Estimates for ideal, clean interfaces

With ML-predicted r²SCAN+rVV10, we obtain for the PdCu₃(110)/AlN(112̄0) interface (remark: this method failed a lab check: work of separation) a work of interfacial separation of 2.09 J m-2.
Calculations on P42/mnm IrO2(101) on Pm-3m ScPt(110) with ML-predicted r²SCAN+rVV10 yield a work of interfacial separation of 4.03 J m-2.
With ML-predicted r²SCAN+rVV10, we obtain for the Ni₂Ge(101)/Co₂FeSi(110) interface a work of interfacial separation of 3.67 J m-2.
Calculations on the TaMoN(001)/Co₂MnSi(111) interface with ML-predicted r²SCAN+rVV10 yield a work of interfacial separation of 2.68 J m-2.
With ML-predicted r²SCAN+rVV10, we obtain for CrB-type TaB(101) with an Os(0001) overlayer (remark: this method has passed no lab check, and failed one on pairs that react) a work of separation (WoS) of 5.21 J m-2.
With ML-predicted r²SCAN+rVV10, we obtain for I41md NbAs(101) on P42/mnm MgSb2O6(100) (remark: this method failed a lab check: work of separation) a work of interfacial separation of 2.58 J m-2.
With ML-predicted r²SCAN+rVV10, we obtain for the CrI₃(0001)/MgAl₂C₂(0001) interface a work of interfacial separation of 0.48 J m-2.
Calculations on Im-3m Li(110) on Fm-3m BaO(100) with ML-predicted r²SCAN+rVV10 (remark: this method failed a lab check: work of separation) yield a work of interfacial separation of 0.69 J m-2.